Formula  Space group  Case  Functional  Remark  Result
film of CoPt(001) [P4/mmm] on NdScO3(001) [Pnma]  -  -  ML-r2SCAN+rVV10 with HSE06 band edges  this method failed a lab check; 4f levels left out  electron barrier height 2.48 eV
a-Al0.65Si0.35O1.239N0.291  -  -  ML-r2SCAN  a learned potential made the glass  E_form -2.64 eV per atom
Cu2RuPbSe7O5  I222, no. 23  -  ML-GW (G0W0@r2SCAN)  -  predicted band-gap energy 0.99 eV
a-Si47Se53  -  -  ML-r2SCAN+D3  a learned potential made the glass  E_form -0.29 eV per atom
film of Ti3InN(100) [Pm-3m] on KMgH3(100) [Pm-3m]  -  -  ML-r2SCAN+rVV10 with HSE06 band edges  this method failed a lab check  electron barrier height 0.90 eV
Ba3Al2As4  C2/c  at 300 K  ML-r2SCAN+rVV10  -  lattice thermal conductivity κl in the absence of isotopic disorder 1.41 W/m-K
Sc2RhZnC  R3m, no. 160  -  ML-r2SCAN  -  predicted band-gap energy 0.00 eV
film of TaN(100) [Fm-3m] on Cu3AsS4(010) [Pmn21]  -  -  ML-r2SCAN+rVV10 with HSE06 band edges  this method failed a lab check  electron barrier height 0.58 eV